Within ML-r2SCAN with HSE06 band edges, the H-terminated diamond (100)–MoRh₃ interface (remark: this method failed a lab check) is found to have an electron barrier of 4.70 eV.
Within ML-r2SCAN+rVV10, bilayer MnI₂ (remark: this method failed a lab check) is found to have a work of separation of 0.198 J/m².
Within ML-r2SCAN with HSE06 band edges, the GaN (0001)–LaNi₃ interface (remark: this method failed a lab check) is found to have an electron barrier of 0.68 eV.
Within ML-r2SCAN+rVV10, tantalum pentoxide (Ta₂O₅) in #11 is found to have a shear modulus of 60 GPa.
Within ML-r2SCAN, FrTcF8 in P4/nmm is found to have a mean electron effective mass of 12.8 electron masses.
CaBa₆NiO₈ in #123 (calculated at 300 K) was studied in ML-r2SCAN+U, where its isotopically pure lattice thermal conductivity equals 2.02 W/(m K).
the InAs₀.₉₃₇₅P₀.₀₆₂₅/In₀.₈₁₂₅Ga₀.₁₈₇₅As₀.₅P₀.₅ interface, (001) orientation, at the in-plane lattice constant of InP was studied in ML-HSE06 with spin–orbit coupling (remark: this method failed a lab check), where its hole barrier from the first layer into the second equals 0.30 eV.
Within ML-r2SCAN, Ti₆Rh₁₇Si₇ in #225 is found to have a shear modulus of 91 GPa.